# Output of a DFT surrogate for known or invented materials

We ran ML-r²SCAN on the (3 1 0) surface plane of Zr5Al13Ge2 [No. 87] and found that its work function Φ is 4.1 eV.
When P4/nmm ZrSiS(001) on R-3m Bi2Te2S(0001) is calculated with ML-r2SCAN+rVV10 (remark: this method failed a lab check), the work of interfacial separation is 0.3 J/m².
We ran ML-GGA-PBEsol on Sc6OsSe2 [No. 189] and found that its modulus of elasticity in shear is 41 GPa.
We ran ML-HSE06 + spin-orbit coupling on the interface of Ge with Sn0.03125Ge0.96875, (001) orientation, at the in-plane lattice constant of GaAs (remark: this method failed a lab check) and found that its ΔE_v (Ge relative to Ge0.96875Sn0.03125) is -0.1 eV.